Values estimated by a neural network:

| crystal | symmetry | case | functional | remark | result |
|---|---|---|---|---|---|
| CaZr0.75Sn0.25O3/SrZr0.25Hf0.75O3 heterojunction on a (001) LaSc0.75In0.25O3 substrate | - | - | an ML model of a dielectric-dependent hybrid+SOC | this method failed a lab check | electron barrier from the first layer into the second -0.06 eV |
| Mg3Pt5 | P4/mmm | Mg–Pt exchange defect, charge: 0 | ML-r²SCAN | - | energy to exchange two nearby atoms 1.20 eV |